Estimates, from a fitted model

Columns: ML-estimated C_33 [GPa]; ML-estimated incompressibility [GPa]
N5Na3Sn3 | 180 96
MgGe2 | 100 54
Al2Ir2Pr (space group I4/mmm, tetragonal) | 210 143
Ca0.75Mg0.25F2 | 140 81
Sr2SiPt3S10 | 80 49.9
SiSn2 | 100 59
Be2HfDy4O10 | 280 161
Sn2NiF10 | 80 29.0
Co2ScB2C | 320 210
Cs0.8Rb0.2NiCl3 | 52 21.1
Ni2Ga7As3O20 | 220 134
Sn3Ce6O17 | 320 189
Mg0.85Sn0.15 | 68 38.6
C12K3N14Tl3Y2 | 32 17.3
Mn0.98Mg0.009Cd0.001Ca0.01CO3 | 130 111
FeClF | 55 43.5
AlPSe4 | 31 20.9
LuTi2I2C | 55 42.2
Y2Ge (space group I4/mcm, tetragonal) | 130 70
aluminium orthovanadate (AlVO4) | 210 120
Ta2Ca3Rb2O9 | 140 81
CoFeSr3O6 (space group R-3c, rhombohedral) | 230 133
CuGeCO5 | 110 62
NiH3Br3Cl2 | 24 14.7